# Output of a DFT surrogate for real and hypothetical materials (not calculations)

Formula  Space group  System  Theory  Result
Cu  -  dilute Rh impurity  ML-DFT (r2SCAN)  solution energy referenced to the solute's elemental chemical potential 0.00 eV
SrZnSnSe4  Pnnm  V_Se^0 center, selenium chemical potential at its upper limit  ML-r2SCAN+rVV10  E_form 1.59 eV